Surrogate-model predictions

With estimated HSE06, we obtain for a Li_Be substitution beside chlorine at an oxygen site in wurtzite BeO [P63mc] a charge-neutral pair binding energy of 9.12 eV. With estimated HSE06, we obtain for B on the Ge site next to Mg substituting for Ge in rutile GeO2 a binding energy with pair and constituents neutral of 1.24 eV.